Estimates for ideal, clean interfaces

a Th(100)/TlCl(110) junction was studied in estimated r2SCAN+rVV10 (remark: this method failed a lab check: work of separation), where its work of interfacial separation equals 1.12 J m⁻².
Within estimated r2SCAN+rVV10, Fd-3m LaRh2(111) on Fm-3m HoS(100) is found to have a work of interfacial separation of 1.75 J m⁻².
P63/mmc CuS(0001) on Pm-3m PrHg(111) was studied in estimated r2SCAN+rVV10, where its work of interfacial separation equals 3.17 J m⁻².
Within estimated r2SCAN+rVV10, a RuAl(100)/PtCoO$_{2}$(01$\bar{1}$2) junction is found to have a work of interfacial separation of 3.31 J m⁻².
Within estimated r2SCAN+rVV10, I4/mcm Fe2B(211) on F-43m ZnS(110) (remark: this method failed a lab check: work of separation) is found to have a work of interfacial separation of 1.3 J m⁻².
Cmcm BaPd(010) on Pnma YF3(010) was studied in estimated r2SCAN+rVV10 (remark: this method failed a lab check: work of separation), where its work of interfacial separation equals 0.37 J m⁻².
a Re(10$\bar{1}$1)/GeSb$_{2}$Te$_{4}$(0001) junction was studied in estimated r2SCAN+rVV10 (remark: this method failed a lab check: work of separation), where its work of interfacial separation equals 1.76 J m⁻².
Within estimated r2SCAN+rVV10, a ZrSiS(001)/SiO$_{2}$(110) (I$\bar{4}$2d) junction (remark: this method failed a lab check: work of separation) is found to have a work of interfacial separation of 1.38 J m⁻².
Within estimated r2SCAN+rVV10, a Pt$_{3}$Sn(111) coating on Sn-terminated Zr$_{2}$SnC(0001) (remark: this method has passed no lab check, and failed one on pairs that react) is found to have a work of separation (WoS) of 2.75 J m⁻².
a Pt(001) coating on NbB(111) was studied in estimated r2SCAN+rVV10 (remark: this method has passed no lab check, and failed one on pairs that react), where its work of separation (WoS) equals 5.5 J m⁻².
a Mo(110) coating on TaB(101) was studied in estimated r2SCAN+rVV10 (remark: this method has passed no lab check, and failed one on pairs that react), where its work of separation (WoS) equals 4.64 J m⁻².
Within estimated r2SCAN+rVV10, a Hf$_{3}$AlN(021)/hexagonal NbN(10$\bar{1}$0) junction is found to have a work of interfacial separation of 3.95 J m⁻².
Fm-3m Pd(100) on P4132 Ta3Al2C(100) was studied in estimated r2SCAN+rVV10, where its work of interfacial separation equals 4.88 J m⁻².
Within estimated r2SCAN+rVV10, an AlInN$_{2}$(100) [wurtzite (11-20)]/Bi$_{2}$OS$_{2}$(001) junction is found to have a work of interfacial separation of 1.44 J m⁻².
a TaRu(101)/HfB$_{2}$(10$\bar{1}$1) junction was studied in estimated r2SCAN+rVV10, where its work of interfacial separation equals 4.9 J m⁻².
a CuAl$_{2}$(110)/PdGe(101) junction was studied in estimated r2SCAN+rVV10, where its work of interfacial separation equals 2.29 J m⁻².
Fm-3m SrF2(111) on I4/mmm Th2N2Te(101) was studied in estimated r2SCAN+rVV10, where its work of interfacial separation equals 0.54 J m⁻².
Within estimated r2SCAN+rVV10, Re(0001) on Zr-ended SrZrO3(010) (orthorhombic perovskite structure) (remark: this method failed a lab check: a work of adhesion's change between two substrates) is found to have a work of separation (WoS) of 1.64 J m⁻².
Within estimated r2SCAN+rVV10, a CuCrO$_{2}$(1$\bar{1}$02)/K$_{2}$O(110) junction is found to have a work of interfacial separation of 1.04 J m⁻².
Within estimated r2SCAN+rVV10, a TiSi(210)/BaMg$_{2}$Bi$_{2}$(10$\bar{1}$1) junction (remark: this method failed a lab check: work of separation) is found to have a work of interfacial separation of 0.95 J m⁻².
Pm-3m Pd3Sn(110) on Pm-3m ScAl3(111) was studied in estimated r2SCAN+rVV10, where its work of interfacial separation equals 3.42 J m⁻².
Within estimated r2SCAN+rVV10, an Ir$_{2}$Si(001)/SrHg(100) junction is found to have a work of interfacial separation of 2.86 J m⁻².
P63mc CdSe(10-10) on P-3m1 CaO2H2(0001) was studied in estimated r2SCAN+rVV10, where its work of interfacial separation equals 0.26 J m⁻².
Within estimated r2SCAN+rVV10, a Fe$_{3}$Al(110)/DyH$_{2}$(110) junction is found to have a work of interfacial separation of 2.07 J m⁻².